{"compound": "a-Hf–Mg–O–N (27.2 at.% Hf, 10 at.% Mg, 59.7 at.% O and 3.1 at.% N)", "method": "ML-r²SCAN+rVV10", "remark": "a learned potential made the glass", "mass per unit volume [g cm⁻³]": 8.4}